Estimates, from a fitted model

For each compound: ML-estimated static dielectric constant ε_s; ML-estimated average atomic volume [Å³/atom]; ML-estimated melting point [K]; ML-estimated bandgap [eV]; ML-estimated thermal conductivity [W m⁻¹ K⁻¹]
Co4InNaSr2O10 = 13.8 11.7 1586 1.27 2.63
Sr2EuNb0.8Ta0.2O6 = 31.3 14.4 2342 3.53 2.29
Cr1.9Ga0.1O3 = 12.6 9.7 2333 3.24 10.7
ZrI4 (zirconium tetraiodide) = 6.9 41 707 2.38 0.75
SrMnP2O7 (strontium manganese pyrophosphate) = 8.6 12.6 1352 5.57 1.89
Sr2CuGe2O7 = 8.8 14.8 1708 2.98 3.03
FeMgKO3 = 9.6 14.4 1558 2.66 4.03
TaDyBa2O6 = 35.3 15.2 2884 4.41 3.06
Ca3BNb3O12 = 26.9 12.5 1723 3.99 1.57
CaTiS3 (calcium titanium sulfide) = 78 20 1396 0.78 1.00
B0.25Ga0.75N (No. 194) = 9.7 10.7 1844 3.71 15.8
Sr8Sb4H2O = 18.1 29 1499 1.20 1.27
RhBa3YO6 = 15.6 16.0 1982 2.35 1.40
Cu0.3Ca0.7O = 13.6 12.6 2134 1.74 4.46
Ti0.25Mn0.025Zr0.225Hf0.25Sn0.25O2 = 28.1 11.4 1966 3.28 3.14
BRuO3 = 8.3 9.0 1528 1.67 17.0